Surrogate-model predictions

formula  theory  remark  W_sep [J m-2]
C2/c ZnSiO3(100) on Pbcm PbO(100)  ML-predicted r2SCAN+rVV10  -  0.6
PbZrO3(011) with a ZnAs(010) overlayer  ML-predicted r2SCAN+rVV10  -  0.9
LiF(100) with a LaOF(001) overlayer  ML-predicted r2SCAN+rVV10  -  0.5
Pnnm Pd2B(010) on P63/m Nb3Se4(10-10)  ML-predicted r2SCAN+rVV10  -  1.5
NbGe2(0001) with a PtSe2(0001) overlayer  ML-predicted r2SCAN+rVV10  -  1
ZrSi2(010) with a TaS3(10-1) overlayer  ML-predicted r2SCAN+rVV10  -  2
I4/mmm WSi2(101) on P4/nmm PbClF(001)  ML-predicted r2SCAN+rVV10  this method failed a lab check: work of separation  0.3
TiB2(0001) with a Hf3Ge2(100) overlayer  ML-predicted r2SCAN+rVV10  -  4.8